Estimates only: a machine-learned model predicted what each named method would give, and no value below is a calculation or measurement. Some random noise has been added.

The ML-estimated HSE06 result for the neutral-state binding energy of Hf at a site normally held by Sc adjacent to the vanadium interstitial in Sc2O3 is 0.3 eV.
The short answer is that the ML-estimated HSE06 binding energy (separated minus paired, all defects neutral) for the nearest-neighbour configuration of O on the P sublattice and Ba substituting for Ga in zinc-blende GaP is about 3.7 eV.
[ML-estimated HSE06] The binding energy (separated minus paired, all defects neutral) for one Sb atom in place of a host O atom next to F on the O sublattice in monoclinic ZrO2 is 2.22 eV.
For the pair stabilization energy (energy saved by combining two neutral defects into a neutral complex) for a defect pair in hexagonal La2O3 with Fe at an interstitial site next to a single Fe interstitial, the ML-estimated HSE06 value is about 1.2 eV.
